Machine-learning estimates, not calculations

## polar orthorhombic HfO2, Ba on Hf's site next to interstitial Hf
ML-HSE06 results
remark: shallow levels aren't counted
0/-1 level relative to the VBM: 4.93 eV